Estimates for ideal, clean interfaces

ML-predicted r²SCAN+rVV10 run on A15 trichromium silicide (100)/orthorhombic barium titanate (100) interface (remark: this method failed a lab check: work of separation) finished: work of interfacial separation = 2.19 J/m2
ML-predicted r²SCAN+rVV10 run on Pm-3n W(100) on Fm-3m NdTe(100) finished: work of interfacial separation = 2.27 J/m2
ML-predicted r²SCAN+rVV10 run on β′-NbRu(101)/cubic lithium bromide (110) interface (remark: this method failed a lab check: work of separation) finished: work of interfacial separation = 0.78 J/m2
ML-predicted r²SCAN+rVV10 run on Fm-3m CoSi2(110) on P-31m BaSb2O6(10-12) (remark: this method failed a lab check: work of separation) finished: work of interfacial separation = 1.85 J/m2
ML-predicted r²SCAN+rVV10 run on AlB2-type yttrium disilicide (10-10)/tetragonal CuBSe2(110) interface (remark: this method failed a lab check: work of separation) finished: work of interfacial separation = 0.54 J/m2
ML-predicted r²SCAN+rVV10 run on R-3m CuRhO2(01-12) on P42/mnm FeGa3(001) finished: work of interfacial separation = 2.1 J/m2
ML-predicted r²SCAN+rVV10 run on fluorite calcium fluoride (110)/α-CdP2(100) interface finished: work of interfacial separation = 0.5 J/m2
ML-predicted r²SCAN+rVV10 run on hexagonal beryllium(10-11)/orthorhombic potassium cuprate(III) (010) interface (remark: this method failed a lab check: work of separation) finished: work of interfacial separation = 0.33 J/m2